Approximate values from a learned model for known or invented materials (not first-principles results).

* NiPd3O8 (R3): ML-r²SCAN mean electron effective mass 2.54 electron masses
* Ba3Al3N5 (P2_1, #4): ML-r²SCAN+rVV10 mean electron effective mass 0.92 electron masses
* K5NaBr6 (C2/m): ML-r²SCAN+rVV10 mean electron effective mass 0.37 electron masses
* BaAg2SiS4 (Cccm, #66): ML-r²SCAN+rVV10 mean electron effective mass 0.30 electron masses
* Ag2CsSbSe4 (I-42m, #121): ML-r²SCAN+rVV10 mean electron effective mass 0.235 electron masses
* Mn2ErGaO6 (R3, #146): ML-r²SCAN+U mean electron effective mass 1.59 electron masses
* Al12O17 (P6_3/mmc, #194): ML-r²SCAN mean electron effective mass 0.93 electron masses
* Fr3Li(SeO3)2 (P-3m1, #164): ML-r²SCAN mean electron effective mass 2.20 electron masses
* Rb3BiO3 (P213): ML-r²SCAN+rVV10 mean electron effective mass 2.16 electron masses
* Y2GeBrCl (P3m1, #156): ML-r²SCAN+rVV10 mean electron effective mass 0.37 electron masses
* Ra2Ca4Sb3As (C2, #5): ML-r²SCAN+rVV10 mean electron effective mass 0.63 electron masses
* KLiTl2F4 (P-1, #2): ML-r²SCAN mean electron effective mass 0.66 electron masses
* CsNaLaCl5 (C2/c): ML-r²SCAN+rVV10 mean electron effective mass 14.0 electron masses
* Te15H10BF2NO (P-1, #2): ML-r²SCAN+rVV10 mean electron effective mass 0.56 electron masses
* K3Pb2NpS6 (C2/m, #12): ML-r²SCAN+rVV10 mean electron effective mass 10.9 electron masses
* NaLi7Sn6O16 (P4132): ML-r²SCAN mean electron effective mass 0.42 electron masses